| formula | space group | system | method | formation energy [eV] |
|---|---|---|---|---|
| FeIr6Zn intermetallic | P4/mmm, no. 123 | neutral vacant Fe site, Fe-rich | ML-r2SCAN | 2.2 |